Estimated by a model fitted to DFT

Crystal; Method; Remark; Work of separation [J/m²]
trirutile MgSb2O6 (001)/cubic ScAuSn (100); estimated r2SCAN+rVV10; -; 3.6
P63/mcm Zr5Si3(10-11) on P4/mmm CuAu(110); estimated r2SCAN+rVV10; -; 3.3
hexagonal Ta2GaC (0001)/hexagonal Ta2AlC (0001); estimated r2SCAN+rVV10; -; 6.8
rhombohedral SbI3 (0001)/rhombohedral RbSmS2 (0001); estimated r2SCAN+rVV10; -; 0.2
body-centered tetragonal In (001)/trigonal Te (10-10); estimated r2SCAN+rVV10; this method failed a lab check: work of separation; 0.6
P212121 Ag2GeO3(011) on Pm-3m RbCaF3(110); estimated r2SCAN+rVV10; -; 0.9
Tl (0001)/FeB-structured TiSi (210) interface; estimated r2SCAN+rVV10; this method has passed no lab check, and failed one on pairs that react; 1.2
P63/mcm Hf5Si3(10-10) on R-3c NdAlO3(11-20); estimated r2SCAN+rVV10; this method failed a lab check: work of separation; 2.8
Fd-3m Fe3O4(110) on P-43m Cu3NbSe4(110); estimated r2SCAN+rVV10; this method failed a lab check: work of separation; 1.3
P63/mmc Ho(10-10) on P-3m1 MgBr2(0001); estimated r2SCAN+rVV10; this method failed a lab check: work of separation; 0.4
tetragonal YB4 (001)/cubic BaS (100); estimated r2SCAN+rVV10; this method failed a lab check: work of separation; 1.6
Ti (0001)/Al-terminated 312 MAX-structured Ti3AlC2 (0001) interface; estimated r2SCAN+rVV10; this method has passed no lab check, and failed one on pairs that react; 3.7